Crystal; Space group; Method; Lowest photon energy with direct absorption coefficient α_dir ≥ 10 μm⁻¹ [eV]
C10H9BrN4OSe; P-1; ML-r2SCAN+rVV10 shifted to the HSE06 gap; 3.32
SrAtF; No. 129; ML-r2SCAN shifted to the HSE06 gap + SOC; 4.44
RbK2Mn(PO4)2; C2/m; ML-r2SCAN+U shifted to the HSE06 gap; 3.79
francium yttrium titanium oxide (FrYTiO4); No. 57; ML-r2SCAN shifted to the HSE06 gap; 5.48
La2ScInS6; R3; ML-r2SCAN shifted to the HSE06 gap; 3.24
calcium molybdenum fluoride (Ca2MoF8); No. 12; ML-r2SCAN+U shifted to the HSE06 gap; 6.02
Np2Bi7Sb7Br12Cl12; No. 15; ML-r2SCAN+rVV10 shifted to the HSE06 gap; 2.93
Ra2NiWO6; Fm-3m; ML-r2SCAN+U shifted to the HSE06 gap; 4.69
Ba(NO2)2·H2O; No. 170; ML-r2SCAN shifted to the HSE06 gap; 6.05
tricalcium tungstate (Ca3WO6); No. 148; ML-r2SCAN shifted to the HSE06 gap; 5.18
sodium barium ruthenium chloride (NaBaRuCl6); No. 149; ML-r2SCAN+rVV10 shifted to the HSE06 gap; 3.60
V5Te2Se3F15; No. 2; ML-r2SCAN+rVV10 shifted to the HSE06 gap; 1.61
SrKGe2O6; No. 15; ML-r2SCAN shifted to the HSE06 gap; 3.27
KScGeTe3; P21/m; ML-r2SCAN+rVV10 shifted to the HSE06 gap; 1.78
KAg2SbSe4; No. 121; ML-r2SCAN+rVV10 shifted to the HSE06 gap; 2.14
lithium lanthanum uranium selenide (Li3La2USe6); No. 12; ML-r2SCAN+rVV10 shifted to the HSE06 gap; 1.81
potassium lutetium zinc selenide (KLuZnSe3); No. 19; ML-r2SCAN shifted to the HSE06 gap; 3.78
Fr2La3NbS5O11; No. 33; ML-r2SCAN shifted to the HSE06 gap; 3.90
CdMn2(PO4)2; No. 38; ML-r2SCAN+U shifted to the HSE06 gap; 6.37
sodium uranium oxide (Na2UO8); No. 71; ML-r2SCAN shifted to the HSE06 gap; 3.97
C8H6F3NO; No. 2; ML-r2SCAN shifted to the HSE06 gap; 4.37
SSe2; P21/c; ML-r2SCAN shifted to the HSE06 gap; 2.62
strontium scandium aluminum oxide (Sr3ScAlO6); No. 160; ML-r2SCAN shifted to the HSE06 gap; 6.10
TlCaIO6; P312; ML-r2SCAN shifted to the HSE06 gap; 4.31
silver tin arsenide (Ag3SnAs7); No. 11; ML-r2SCAN shifted to the HSE06 gap; 1.51
SrPbCl4; C2/m; ML-r2SCAN+rVV10 shifted to the HSE06 gap; 5.33
lithium molybdenum fluoride (Li2MoF7); No. 15; ML-r2SCAN+U shifted to the HSE06 gap; 5.57
cesium copper sulfide (CsCu3S2); No. 12; ML-r2SCAN shifted to the HSE06 gap; 2.77
RuClF6; P21; ML-r2SCAN+rVV10 shifted to the HSE06 gap; 3.58
RbAgBe2F6; C2/c; ML-r2SCAN shifted to the HSE06 gap; 8.40
radium bismuth fluoride (RaBi2F8); No. 12; ML-r2SCAN shifted to the HSE06 gap; 6.27
Li3LuSiSnO6; No. 13; ML-r2SCAN shifted to the HSE06 gap; 4.10